Surrogate-model predictions

We ran ML-predicted r2SCAN+rVV10 on the Ce(001)–TiC(001) interface (remark: this method has passed no lab check, and failed one on pairs that react) and found that its interfacial work of separation is 2.4 J m⁻².

We ran ML-predicted r2SCAN+rVV10 on Fm-3m PaN(111) on R-3m Ti8C5(01-15) and found that its interfacial work of separation is 2.9 J m⁻².